Estimates for ideal, clean interfaces

CuSe2 (010)/AlB2 (10-12); estimated r2SCAN+rVV10; work of separation 1.92 J m-2
Ru (10-10)/Ir (100); estimated r2SCAN+rVV10; work of separation 6.28 J m-2
hexagonal Co (10-10)/CsAu (110); estimated r2SCAN+rVV10 (remark: this method failed a lab check: work of separation); work of separation 1.23 J m-2
ErAs (100)/PdAs2 (110); estimated r2SCAN+rVV10; work of separation 1.25 J m-2
CuAu3 (110)/CaI2 (0001); estimated r2SCAN+rVV10 (remark: this method failed a lab check: work of separation); work of separation 0.41 J m-2
V5Si3 (100)/NiF2 (100); estimated r2SCAN+rVV10 (remark: this method failed a lab check: work of separation); work of separation 1.45 J m-2
NbTe2 (10-1)/cubic C (110); estimated r2SCAN+rVV10 (remark: this method failed a lab check: work of separation); work of separation 1.68 J m-2
P4/mmm FePt(001) on P-3m1 PtS2(0001); estimated r2SCAN+rVV10 (remark: this method failed a lab check: work of separation); work of separation 2.32 J m-2
CdZnTe2 (100) [zincblende (110)]/CdTe (100); estimated r2SCAN+rVV10; work of separation 0.35 J m-2
MgCu2 (110)/Ag2O (100); estimated r2SCAN+rVV10 (remark: this method failed a lab check: work of separation); work of separation 3.34 J m-2
NbAu2 (10-11)/Zr3Te (110); estimated r2SCAN+rVV10; work of separation 3.75 J m-2
V2O5 (001)/Ag2SeO4 (001); estimated r2SCAN+rVV10; work of separation 0.36 J m-2
YPt2 (100)/TiN (100); estimated r2SCAN+rVV10; work of separation 1.89 J m-2
Mg (0001)/KLaTe2 (10-14); estimated r2SCAN+rVV10 (remark: this method failed a lab check: work of separation); work of separation 0.43 J m-2
Mo2C (010)/Sn (100); estimated r2SCAN+rVV10; work of separation 2.69 J m-2
P-3m1 Pr2O3(0001) on Immm Sr2PdO3(001); estimated r2SCAN+rVV10; work of separation 1.37 J m-2
RhSi (111)/LaH2 (111); estimated r2SCAN+rVV10; work of separation 3.1 J m-2
Pmmn CuTe(001) on P63/mmc Ti(0001); estimated r2SCAN+rVV10; work of separation 2.13 J m-2
I4/mcm Mo2B(001) on Fm-3m NiSi2(110); estimated r2SCAN+rVV10; work of separation 4.26 J m-2
HoTl (110)/CoF2 (110); estimated r2SCAN+rVV10 (remark: this method failed a lab check: work of separation); work of separation 2.15 J m-2
Cmcm ZrSi2(021) on Pm-3m LaPd3(110); estimated r2SCAN+rVV10; work of separation 3.29 J m-2
AlNbO4 (001)/ScAl3N4 (010) [wurtzite (11-20)]; estimated r2SCAN+rVV10; work of separation 1.29 J m-2
R-3m Sb2Te3(0001) on P-3m1 MgO2H2(0001); estimated r2SCAN+rVV10; work of separation 0.22 J m-2
Nb(110) on PbO(001) (litharge structure); estimated r2SCAN+rVV10 (remark: this method failed a lab check: a work of adhesion's change between two substrates); work of separation 0.72 J m-2